According to ML-r2SCAN+rVV10 with HSE06 band edges, Rh(111) on ZrO2(100) (polar orthorhombic hafnia structure) has an Ec − EF at the interface of 2.0 eV. At the ML-r2SCAN+rVV10 level, the HfZrS₆ bilayer (remark: this method failed a lab check) shows an interlayer separation energy of 0.32 J m-2.